Machine-learning estimates, not calculations

crystal; method; remark; work of separation [J/m²]
potassium (110)/tungsten disilicide (110) stack; ML-r2SCAN+rVV10; this method has passed no lab check, and failed one on pairs that react; 1.03
Ge2ON2 (010) [Cmc21] grown on argon (110) [Fm-3m]; ML-r2SCAN+rVV10; -; 0.14
platinum diselenide (0001) [P-3m1] grown on lanthanum tristannide (100) [Pm-3m]; ML-r2SCAN+rVV10; -; 1.18
C2/c Pd5B2(100) on R-3m HgIn(11-20); ML-r2SCAN+rVV10; -; 2.56
Pm-3n V3Sn(100) on P6/mmm ScB2(11-20); ML-r2SCAN+rVV10; -; 4.09
PrCd (111) [Pm-3m] grown on potassium (110) [Im-3m]; ML-r2SCAN+rVV10; -; 0.74
Cmcm TiSi2(010) on Pnma GeSe(001); ML-r2SCAN+rVV10; this method failed a lab check: work of separation; 1.65
nickel subsulfide (10-11) [R32] grown on Ir3Ge7 (100) [Im-3m]; ML-r2SCAN+rVV10; -; 1.55
Fm-3m RbCl(100) on I-42d CuBS2(101); ML-r2SCAN+rVV10; -; 0.48
rhodium (111) [Fm-3m] grown on barium orthoplumbate (112) [I4/mmm]; ML-r2SCAN+rVV10; this method failed a lab check: work of separation; 1.9
Fm-3m ThGe(100) on Fm-3m Fe3Al(100); ML-r2SCAN+rVV10; -; 2.82
P6/mmm VB2(10-11) on I4/mcm Cr5B3(112); ML-r2SCAN+rVV10; -; 4.65